Learned estimates of DFT results for real and hypothetical materials (not first-principles results)

ML-r2SCAN run on Sr3Ni4Ir2 (space group C2/m) finished: interband ε_2 at 0.5 eV = 47
ML-r2SCAN run on Y3Sc4Ir4 (space group Pm-3m) finished: interband ε_2 at 0.5 eV = 56
ML-r2SCAN run on Ta4Al8CoIr3 (space group P6_3/m) finished: interband ε_2 at 0.5 eV = 42
ML-r2SCAN run on Mn2CoGe2N2 (space group P-3m1) finished: interband ε_2 at 0.5 eV = 49
ML-r2SCAN+rVV10 run on Y4Bi2AsS (space group P2/m) finished: interband ε_2 at 0.5 eV = 3.4
ML-r2SCAN run on Au5In3 (space group Cmmm) finished: interband ε_2 at 0.5 eV = 104
ML-r2SCAN run on Y3Zn9Al2 (space group Immm) finished: interband ε_2 at 0.5 eV = 77
ML-r2SCAN run on Hf2PaRh3 (space group R-3m) finished: interband ε_2 at 0.5 eV = 59
ML-r2SCAN run on CaPd3As (space group P-6) finished: interband ε_2 at 0.5 eV = 43
ML-r2SCAN run on Sr2Pd3Zn4Tl (space group P-4m2) finished: interband ε_2 at 0.5 eV = 84
ML-r2SCAN run on LiBaP2 (space group P6_3/mmc) finished: interband ε_2 at 0.5 eV = 3.4
ML-r2SCAN run on CdMnRu2 (space group P4/mmm) finished: interband ε_2 at 0.5 eV = 62
ML-r2SCAN run on Y3Mg4Ti3Al7V6 (space group P2_1/m) finished: interband ε_2 at 0.5 eV = 50
ML-r2SCAN run on Zr5Pt6Bi (space group Immm) finished: interband ε_2 at 0.5 eV = 74
ML-r2SCAN run on YPdAu11 (space group C2/m) finished: interband ε_2 at 0.5 eV = 95
ML-r2SCAN run on La2ZnRh4Ge3 (space group P-4m2) finished: interband ε_2 at 0.5 eV = 66